Approximate values from a learned model for known or invented materials

| crystal | space group | functional | result |
|---|---|---|---|
| Li3Sb | P63/mmc | ML-r²SCAN | shear modulus G 25.7 GPa |
| As3Ca6P | P21/c | ML-r2SCAN+rVV10 | hole effective mass 1.78 m_0 |